Estimated by a model fitted to DFT

Task: estimate the ML-predicted r²SCAN+rVV10 result for the Nb2C(011)/CuAlS2(101) interface (remark: this method failed a lab check: work of separation).
Answer: work per unit area to separate the interface into two free surfaces 1.85 J/m²